Neural-network predictions for materials that may not exist

ML-HSE06 + spin-orbit coupling gives the junction between GaAsP (P fraction 0.1875) and SiSn (Sn fraction 0.125) on InP(001) (remark: this method failed a lab check) a valence-band edge of the first layer above that of the second layer of -0.05 eV.
ML-r2SCAN+U gives CrRuV2O6 [R3] a shear modulus G of 94 GPa.
ML-DFT-r2SCAN gives Ca3SO6 [C2/m] a bulk elastic modulus of 131 GPa.
ML-r2SCAN+rVV10 gives amorphous Ge84Ni16 oxide (remark: a learned potential made the glass) a tensile modulus of 47.0 GPa.
ML-DFT-r2SCAN predicts that YPd14In [P4/mmm] has a ΔH_f of -0.34 eV/atom.
ML-DFT-HSE06 predicts that V4SbF3 [Cmcm] has an estimated band gap of 0.89 eV.
ML-HSE06 + spin-orbit coupling predicts that the junction between ZnSe and ZnSSe (Se fraction 0.25) on Zn0.875Cd0.125S(001) (remark: this method failed a lab check) has a valence-band edge of the first layer above that of the second layer of 0.57 eV.
ML-r2SCAN+rVV10 predicts that the Pd(110)/single-layer WSSe (Se side down) junction has an energy per unit area to separate the interface into unrelaxed slabs of 1.34 J m-2.